* BaGa(BO3)F2 (space group P-62c): ML-r²SCAN largest longitudinal e 0.12 C/m²
* Cu(NK3)2CO3 (space group P2_1/c): ML-r2SCAN+rVV10 gap slope with pressure 59 meV/GPa
* NbCuHgSe3 (space group I-4m2): ML-r2SCAN shifted to the HSE06 gap refractive index at 589 nm (along c) 3.84
* film of Zn on AlN(10-10): ML-r2SCAN with HSE06 band edges (remark: this method failed a lab check) hole barrier 3.01 eV